Surrogate-model predictions

compound, symmetry, system, theory, result
anatase (titanium dioxide), -, Cu at the Ti position neighboring In at the Ti position, estimated HSE06, binding energy (positive if bound) for (Cu_Ti–In_Ti)′′′′ formed from Cu_Ti′′′ + In_Ti′ -0.19 eV
diamond cubic silicon, -, Li on a lattice site neighboring P on a lattice site, ML-estimated HSE06, binding energy (positive if bound) for (Li_Si–P_Si)^× formed from Li_Si′ + P_Si^• 1.22 eV
wurtzite gallium nitride, P6_3mc, Y at the Ga position neighboring a N monovacancy, ML-predicted HSE06, binding energy (positive if bound) for (Y_Ga–V_N)′ formed from Y_Ga^× + V_N′ 0.94 eV
zinc-blende ZnTe, -, K at the Zn position neighboring a C interstitial defect, estimated HSE06, binding energy (positive if bound) for (K_Zn–C_i)′ formed from K_Zn′ + C_i^× 0.5 eV
carbon (C), Fd-3m, Ge on a lattice site neighboring Ti on a lattice site, estimated HSE06, binding energy (positive if bound) for Fermi energy at the valence band edge 0.01 eV
2H-molybdenum disulfide, P6_3/mmc, Re at the Mo position neighboring a C interstitial defect, ML-estimated HSE06, binding energy (positive if bound) for (Re_Mo–C_i)^× formed from Re_Mo^× + C_i^× 0.77 eV
IGZO (InGaZnO4), P2/m, "F at the O position neighboring P at the In position, an ordered alloy", estimated HSE06, binding energy (positive if bound) for (F_O–P_In)^• formed from F_O^• + P_In^× 0.53 eV
4H-silicon carbide, P6_3mc, Co at the Si position neighboring Ge at the Si position, ML-HSE06, binding energy (positive if bound) for neutral defects -0.01 eV
quartz-type germanium dioxide, -, Ba at the Ge position neighboring Ga at the Ge position, ML-estimated HSE06, binding energy (positive if bound) for (Ba_Ge–Ga_Ge)′′ formed from Ba_Ge′ + Ga_Ge′ 0.16 eV
monoclinic hafnium oxide, P2_1/c, Cu at the Hf position neighboring a N interstitial defect, estimated HSE06, binding energy (positive if bound) for (Cu_Hf–N_i)′′′′ formed from Cu_Hf′′′ + N_i′ 0.01 eV
wurtzite zinc oxide, P6_3mc, Re at the Zn position neighboring S at the O position, estimated HSE06, binding energy (positive if bound) for (Re_Zn–S_O)^•• formed from Re_Zn^•• + S_O^× 0.01 eV
wurtzite AlN, P63mc, La on Al's site next to a vacancy of N, ML-estimated HSE06, binding energy (positive if bound) for (La_Al–V_N)′ formed from La_Al^× + V_N′ 2.11 eV
α-quartz silica, P3_221, As at the Si position neighboring a K interstitial defect, ML-estimated HSE06, binding energy (positive if bound) for neutral defects 4.86 eV
zinc-blende gallium antimonide, F-43m, Te at the Sb position neighboring Zr at the Ga position, ML-estimated HSE06, binding energy (positive if bound) for neutral defects 0.21 eV
alpha-SnO, P4/nmm, S on O's site next to a vacancy of O, surrogate HSE06, binding energy (positive if bound) for Fermi energy at the valence band edge 0.3 eV
zinc-blende ZnS, F-43m, interstitial F next to interstitial Ni, ML-predicted HSE06, binding energy (positive if bound) for (F_i–Ni_i)^• formed from F_i′ + Ni_i^•• 1.2 eV
zirconium silicate (ZrSiO4), I4_1/amd, C at the O position neighboring S at the O position, ML-predicted HSE06, binding energy (positive if bound) for neutral defects 1.05 eV
cubic boron arsenide, F-43m, Li at the B position neighboring Si at the B position, ML-HSE06, binding energy (positive if bound) for neutral defects 2.02 eV
Si2N2O, Cmc21, C on N's site next to Mg on Si's site, surrogate HSE06, binding energy (positive if bound) for (C_N–Mg_Si)^• formed from C_N^× + Mg_Si^• 1.53 eV
m-zirconia, -, Ni interstitial defect neighboring a Ni interstitial defect, estimated HSE06, binding energy (positive if bound) for neutral defects 0.51 eV
ordered Hf0.5Zr0.5O2, Pc, "La at the Hf position neighboring Sb at the Zr position, an ordered alloy", ML-estimated HSE06, binding energy (positive if bound) for Fermi level at the host's own trapped hole's level 0 eV
zinc-blende gallium arsenide, F-43m, Ba at the Ga position neighboring Ge at the Ga position, ML-HSE06, binding energy (positive if bound) for Fermi energy at the conduction band edge 0.4 eV
2H-WS2, P63/mmc, Li on W's site next to Ta on W's site, estimated HSE06, binding energy (positive if bound) for neutral defects 0.49 eV
corundum (alumina), -, Ag at the Al position neighboring Sn at the Al position, ML-estimated HSE06, binding energy (positive if bound) for Fermi energy at the conduction band edge -0.42 eV